Crystal; Symmetry; System; Method; Ionisation energy [eV]
CsReO4; I41/a; (101) surface, from the bulk band edges; ML-r²SCAN; 7.17